# Properties predicted by machine learning for real and hypothetical materials

With ML-r2SCAN+rVV10, we obtain for Ta(110) in contact with MoN-ended MoN(11−20) (remark: this method failed a lab check) an interfacial work of separation of 4.8 J m-2.

With ML-r2SCAN+rVV10, we obtain for TiN(001) in contact with tetragonal zirconia-type ZrO2(101) (remark: this method failed a lab check) an interfacial work of separation of 1.5 J m-2.

With ML-r2SCAN+rVV10, we obtain for Tl(0001) in contact with NbN(001) (remark: this method failed a lab check) an interfacial work of separation of 1.0 J m-2.

Calculations on Fe(110) in contact with tetragonal zirconia-type HfO2(001) with ML-r2SCAN+rVV10 (remark: this method failed a lab check) yield an interfacial work of separation of 1.8 J m-2.